# Predictions of a model fitted to DFT for known or invented materials

At the ML-r2SCAN+U level, calcium manganese hafnium oxide (CaMnHf2O6) [P42mc] shows a bulk modulus of 173 GPa. According to ML-r2SCAN+U, Sr3VCr3S5O8 [Pnma] has a bulk modulus of 66 GPa. At the ML-r2SCAN meta-GGA level, silver zinc indium fluoride (AgZnInF6) [P-31c] shows a bulk modulus of 48 GPa. According to ML-r2SCAN meta-GGA, Ba2Ir2O5N [Pmma] has a bulk modulus of 145 GPa. According to ML-r2SCAN meta-GGA, KTh2Si6N11 [P4bm] has a bulk modulus of 167 GPa. At the ML-r2SCAN meta-GGA level, DyAuSn intermetallic [P63mc] shows a bulk modulus of 90 GPa. At the ML-r2SCAN meta-GGA level, Cs2Sb2OF10 [P2/c] shows a bulk modulus of 17 GPa. According to ML-r2SCAN meta-GGA, Zr4NiCuP2 [P-6m2] has a bulk modulus of 144 GPa.